Approximate values from a learned model for known or invented materials (not calculations).

ML-r²SCAN run on BiBaIn4 [P6/mmm] finished: interband ε2 (1 eV) = 42.2
ML-r²SCAN run on RhIrPd intermetallic [P2/c] finished: interband ε2 (1 eV) = 83
ML-r²SCAN run on Al₆Zn₂₃ intermetallic [Fm-3m] finished: interband ε2 (1 eV) = 84
ML-r²SCAN run on In9B [Pmmn] finished: interband ε2 (1 eV) = 76
ML-r²SCAN run on In2RhSn [P4/mmm] finished: interband ε2 (1 eV) = 43.2
ML-r²SCAN run on BaIn₂₀Sn₃Pd₈ intermetallic [P2₁2₁2] finished: interband ε2 (1 eV) = 55.5
ML-r²SCAN run on copper manganese germanide (Cu₄MnGe) [F-43m] finished: interband ε2 (1 eV) = 50.3
ML-r²SCAN run on Ca₃Ru₄Ni₄ intermetallic [Immm] finished: interband ε2 (1 eV) = 39.7